Values estimated by a neural network for known or invented materials (not calculations):

1. CuCrZrS₄ (P2): ML-r2SCAN+rVV10 ΔE_f -1.2 eV atom⁻¹
2. Sc₂SiSe₅ (C2/m): ML-r2SCAN+rVV10 ΔE_f -1.4 eV atom⁻¹
3. ZrAgGa (Pnma): ML-r²SCAN ΔE_f -0.4 eV atom⁻¹
4. YMn₂B₂ (I4/mmm): ML-r²SCAN ΔE_f -0.4 eV atom⁻¹
5. YPd (Pnma): ML-r²SCAN ΔE_f -0.9 eV atom⁻¹
6. Ti₃InO (Cmcm): ML-r²SCAN ΔE_f -1.3 eV atom⁻¹
7. cubic antiperovskite Ni₃GaN: ML-PBEsol ΔE_f -0.2 eV atom⁻¹
8. SiS₃ (C2): ML-r2SCAN+rVV10 ΔE_f -0.5 eV atom⁻¹